Rough figures, taken from calculations and perturbed at random

Task: estimate the approximate HSE06 result for Ge on Al's site next to Y on Al's site in α-Al2O3 (space group R-3c).
Answer: energy of the +1/-1 transition above the valence band top 5.48 eV